Throughout this document, values are a machine-learned model's estimates of what the named functional would produce, not calculations or measurements. Some random noise has been added.

Within estimated HSE06, the neutral binding energy (referenced to the two isolated neutral defects, positive if pairing is favoured) for the C interstitial with Si on the O sublattice as its nearest neighbour in La2O3 (P-3m1) comes to 2.01 eV.
Our estimated HSE06 estimate of the neutral-pair binding energy (positive when the pair is more stable than its separate neutral parts) for the Be_B substitutional defect next to the Si_N substitutional defect in BN (F-43m) is 2.27 eV.
Using estimated HSE06, we find that the pair binding energy for a single S atom replacing O next to P substituting for O in monoclinic ZrO2 (remark: all defects neutral) is 0.9 eV.
The neutral complex binding energy for substitutional Re on the Ga site in the first coordination shell of Ge substituting for Ga in crystalline InGaZnO4, with Ga and Zn ordered in rows, according to estimated HSE06, is -0.6 eV.
At the estimated HSE06 level, the neutral-pair binding energy (positive when the pair is more stable than its separate neutral parts) for a vacancy on the Mo sublattice and the Te_S substitutional defect side by side in monolayer MoS2 is about 1.4 eV.
The estimated HSE06 result for the neutral complex binding energy of a complex of substitutional Si on the W site and one Co atom in an interstitial position at nearest-neighbour separation in bulk 2H-WS2 is 1.5 eV.
Checked the estimated HSE06 pair dissociation energy (energy needed to split the neutral pair into isolated neutral defects) for a defect pair in GaSb (F-43m) with one Cu atom in place of a host Ga atom next to a vacant Sb site and got about 0.56 eV.
The pair dissociation energy (energy needed to split the neutral pair into isolated neutral defects) obtained with estimated HSE06 for Bi at a site normally held by O with one Si atom in place of a host O atom as its nearest neighbour in In2O3 (Ia-3) is about -0.04 eV.
Result for the Hf monovacancy and the Mn-on-Si substitution side by side in hafnon, HfSiO4, estimated HSE06 level, neutral-pair binding energy (positive when the pair is more stable than its separate neutral parts): 2.5 eV.
Estimated HSE06 | the first-neighbour pair formed by an extra vanadium atom on the monolayer and substitutional Ni on the W site in monolayer WS2 | neutral binding energy (referenced to the two isolated neutral defects, positive if pairing is favoured) | 5.2 eV
In this work, the defect-defect binding energy for the Si_As substitutional defect in the first coordination shell of an interstitial H atom in zinc-blende BAs (remark: all defects neutral) at the estimated HSE06 level is 2.6 eV.
We consider a complex of a single As atom replacing Ga and one As atom in place of a host P atom at nearest-neighbour separation in zinc-blende GaP, for which the estimated HSE06 neutral-pair binding energy is about 0.4 eV.
At the estimated HSE06 level, the neutral-state binding energy for Bi substituting for O directly beside Fe at a site normally held by Ti in SrTiO3 (I4/mcm) is 1.9 eV.
This section concerns substitutional Sr on the Ca site and the Pd_i defect side by side in CaF2 (Fm-3m) (remark: all defects neutral), whose binding energy in estimated HSE06 is 1.1 eV.
